Estimates for ideal, clean interfaces

At the ML-r2SCAN+rVV10 level, P63/mmc AuSn(0001) on I4/mcm CuAl2(110) shows an ideal work of separation (W_sep) of 2.5 J m-2.

At the ML-r2SCAN+rVV10 level, a fcc Au(110)/tetragonal Ta5Si3(110) stack shows an ideal work of separation (W_sep) of 3.8 J m-2.

At the ML-r2SCAN+rVV10 level, Fm-3m Pb(110) on I23 Bi12SiO20(100) (remark: this method failed a lab check: work of separation) shows an ideal work of separation (W_sep) of 0.8 J m-2.

At the ML-r2SCAN+rVV10 level, a CdSb-type ZnAs(010)/sulvanite-type Cu3VSe4(110) stack shows an ideal work of separation (W_sep) of 0.9 J m-2.